Im-3m niobium(110) deposited on Pbam Bi2Al4O9(010) by ML-r2SCAN+rVV10 with HSE06 band edges (remark: this method failed a lab check) => electron injection barrier 0.75 eV
crystalline Ti3Zn on top of zirconia by ML-r2SCAN (remark: a learned potential made the glass) => work of separation W_sep without relaxation 4.45 J m-2
non-crystalline indium-germanium-arsenic-selenium (5 at.% In, 15 at.% Ge, 44 at.% As and 36 at.% Se) by ML-r2SCAN with HSE06's shift (remark: a learned potential made the glass; this method failed a lab check) => predicted Tauc gap 1.10 eV
Y(N3)2 (space group Fddd, #70), at 300 K by ML-r2SCAN => lattice contribution to thermal conductivity in the isotopically pure limit 2.74 W m⁻¹ K⁻¹